Estimates, from a fitted model

For each compound: ML-estimated band gap [eV]; ML-estimated enthalpy of formation [eV/atom]; ML-estimated thermal conductivity [W/(cm K)]; ML-estimated average volume per atom [Å³/atom]; ML-estimated Debye temperature θ_D [K]
RbPr2CuN4: 1.01 -0.85 0.0336 16.95 320
P6H8C5Br8O4F6: 4.19 -0.92 0.0115 18.11 160
Dy2TeO6: 4.12 -2.85 0.0340 13.13 414
Ca8P2Se13: 2.39 -1.58 0.0117 25.4 239
Gd2.4Bi0.6WO6Cl3: 3.36 -2.77 0.0123 16.16 289
Cs6Na3Co3Fe2Cl24: 2.37 -1.65 0.0080 27.2 175
Zn2GeSe4: 2.11 -0.64 0.0266 23.8 251
NaGaSe2: 2.93 -1.02 0.0162 24.2 207